Calculated results with some random noise added

approximate HSE predicts that Ca on Y's site next to a vacancy of Y in cubic Y2O3 (Ia-3) (remark: the host may rearrange around Ca_Y–v_Y(+1); the host may rearrange around v_Y(+2); a lower state of v_Y(+2) may be missing) has an association energy (Ca_{Y}⁻ + V_{Y}²⁺ ⇌ (Ca_{Y}-V_{Y})⁺, energy released on pairing) of 0.8 eV.
approximate HSE gives the (Na_{Sr}–Sc_{Ti}) defect complex in antiferrodistortive strontium titanate (remark: sensitive to the host's soft mode; the perfect host can distort, which the reference lacks) an association energy (Na_{Sr}⁻ + Sc_{Ti}⁻ ⇌ (Na_{Sr}-Sc_{Ti})²⁻, energy released on pairing) of -0.11 eV.
approximate HSE gives the (Cd_{Ga}–Mg_{Ga}) defect complex in gallium nitride a (2-/-) CTL above the VBM of 1.68 eV.
approximate HSE gives the (Ca_{Hf}–Lu_{Hf}) defect complex in monoclinic hafnium oxide an association energy (Ca_{Hf}²⁻ + Lu_{Hf}⁻ ⇌ (Ca_{Hf}-Lu_{Hf})³⁻, energy released on pairing) of -0.4 eV.
approximate HSE gives the (La_{Al}–Ti_{Al}) defect complex in sapphire (alumina) an association energy (neutral defects, energy released on pairing) of 0.03 eV.
approximate r²SCAN predicts that migration of the Pt interstitial in magnesium oxide (q=+2) has a 3D migration barrier of 0.66 eV.
approximate HSE predicts that the (F_{O}–P_{Si}) defect complex in sinoite (disilicon dinitride oxide) has an association energy (F_{O}⁻ + P_{Si}⁺ ⇌ (F_{O}-P_{Si})⁰, energy released on pairing) of 2.33 eV.
approximate HSE predicts that the (Si_{Hf}–V_{O}) defect complex in tetragonal hafnium silicate (I4_1/amd) has an association energy (Si_{Hf}⁻ + V_{O}⁰ ⇌ (Si_{Hf}-V_{O})⁻, energy released on pairing) of 1.09 eV.
approximate HSE predicts that the (F_{O}–H_{i}) defect complex in zinc oxide (remark: F_O–H_i(+2) is lower with its parts further apart) has an association energy (E_F at the VBM, energy released on pairing) of -0.75 eV.
approximate HSE gives As on Ge's site next to interstitial O in diamond-cubic Ge (Fd-3m) an association energy (neutral defects, energy released on pairing) of -0.17 eV.
approximate HSE gives the (V_{C}–H_{i}) defect complex in 3C-silicon carbide an association energy (neutral defects, energy released on pairing) of 2.59 eV.
approximate HSE predicts that P on In's site next to Sn on In's site in zinc-blende InP (F-43m) has an association energy (E_F at midgap, energy released on pairing) of -0.09 eV.
approximate r²SCAN gives migration of the H interstitial in zinc telluride (q=+1) a 3D migration barrier of 0.65 eV.
approximate HSE gives the (As_{Si}–B_{Si}) defect complex in low quartz (silica) a (0/+) CTL above the VBM of 0.04 eV.
approximate r²SCAN predicts that migration of the Zn interstitial in bulk 2H-molybdenum disulfide (q=0) has a barrier to migration along the (0 0 1) plane of 0.8 eV.
approximate HSE gives the (Be_{B}–N_{B}) defect complex in h-boron nitride (P6_3/mmc) an association energy (neutral defects, energy released on pairing) of 2.36 eV.
approximate r²SCAN gives V_{Ti}-mediated Al_{Ti} diffusion in C54 titanium disilicide a barrier to migration along the (0 0 1) plane of 4.22 eV.
approximate HSE predicts that Mg on Sc's site next to N on O's site in cubic Sc2O3 (Ia-3) has an association energy (Mg_{Sc}⁻ + N_{O}³⁺ ⇌ (Mg_{Sc}-N_{O})²⁺, energy released on pairing) of 1.44 eV.
approximate HSE predicts that the (Te_{As}–V_{As}) defect complex in gallium arsenide (remark: the host may rearrange around Te_As–v_As(0); Te_As–v_As can rearrange into a lower defect; v_As can rearrange into a lower defect) has an association energy (Te_{As}⁺ + V_{As}⁻ ⇌ (Te_{As}-V_{As})⁰, energy released on pairing) of 0.62 eV.
approximate HSE gives the (N_{O}–Ti_{Ga}) defect complex in beta-gallium oxide (C2/m) a (+/2+) CTL below the CBM of 3.11 eV.
approximate HSE gives migration of the vanadium interstitial in diamond-cubic carbon (q=+1) a 3D migration barrier of 3.23 eV.
approximate HSE gives the (Al_{La}–Si_{La}) defect complex in hexagonal lanthanum oxide (P-3m1) an association energy (Al_{La}⁺ + Si_{La}⁺ ⇌ (Al_{La}-Si_{La})²⁺, energy released on pairing) of -0.29 eV.
approximate r²SCAN predicts that V_{Ta}-mediated Ru_{Ta} diffusion in rock-salt tantalum carbide (remark: The lowest form has the vacancy as far from the guest as the definition allows, so they may repel, and be kept together only by the definition) has a 3D migration barrier of 4.45 eV.
approximate r²SCAN predicts that Sn migration by the vacancy mechanism in TiO2 (I41/amd) (anatase, on Ti's site, paired with a vacancy of Ti, charge -4) (remark: The r2SCAN search in 96 sites also met a path whose top is at only about 2.1 eV) has a 3D migration barrier of 2.54 eV.